Neural-network predictions for possibly hypothetical materials.

formula & symmetry & case & theory & work function [eV] \\
\hline
Y$_{3}$InN & Pm$\bar{3}$m & (110) surface & ML-DFT-r2SCAN & 2.66 \\
TiVMn$_{3}$Sn & P3m1 & (01$\bar{1}$1) surface & ML-DFT-r2SCAN & 3.84 \\